Values estimated by a neural network for known or invented materials (not calculations):

an ML model of a dielectric-dependent hybrid+SOC run on PbHfO₃/PbHf₀.₅Zr₀.₅O₃ heterojunction, coherently strained to (001)-oriented KTaO₃ (remark: this method failed a lab check) finished: barrier height for electrons going from PbHfO₃ to PbZr₀.₅Hf₀.₅O₃ = 0.02 eV
an ML model of a dielectric-dependent hybrid+SOC run on β-AlIn0.5Ga0.5O3/β-Al0.75Ga1.25O3 on β-Ga2O3(001) (remark: this method failed a lab check) finished: barrier height for electrons going from β-AlIn₀.₅Ga₀.₅O₃ to β-Al₀.₇₅Ga₁.₂₅O₃ = 0.49 eV
an ML model of a dielectric-dependent hybrid+SOC run on SrZr0.25Ge0.75O3/Sr0.5Pb0.5TiO3 on LaAl0.5In0.5O3(001) (remark: this method failed a lab check) finished: barrier height for electrons going from SrZr₀.₂₅Ge₀.₇₅O₃ to Sr₀.₅Pb₀.₅TiO₃ = -0.90 eV
an ML model of a dielectric-dependent hybrid+SOC run on BiScO₃/LaSc₀.₅Al₀.₅O₃ heterojunction, coherently strained to (001)-oriented KTaO₃ (remark: this method failed a lab check) finished: barrier height for electrons going from BiScO₃ to LaAl₀.₅Sc₀.₅O₃ = 1.83 eV